Calculated results with some random noise added

approximate HSE06 run on zinc-blende GaAs, nearest-neighbor pair of an extra, interstitial lithium atom and nitrogen on the arsenic site finished: charge-neutral pair binding energy = -0.02 eV
approximate HSE06 run on bulk hexagonal BN, nearest-neighbour pair of B at a site normally held by N and substitutional Si on the B site finished: energy lowering upon pairing, B_N(-1) + Si_B(+1) → B_N–Si_B(0) = 1.75 eV